Estimates, from a fitted model

Columns: ML-estimated bulk modulus [GPa]; ML-estimated melting point [K]
VSiP | 157 1800
LiNSeZr | 90 1800
GaH6Na3 | 19.1 580
CuTeF4 | 29.0 610
CeCo4Mn12 (Im-3) | 120 1400
Er0.75La0.25 | 40.3 1500
Na0.54Ca0.56Mg0.46Ti0.44Si2O6 | 108 1500
Bi0.94Sb0.06B3O6 (C2) | 36.2 950
MgPt | 134 2000
AsNO | 39.4 850
HoAsS4 (I41/amd) | 50 1200
Ru4Ge5 | 177 1600
NiN2 | 208 1200
Tl2As3 | 31.0 650
HN3 (C2/m) | 9.4 310
Al7LaMgMn2 | 87 1400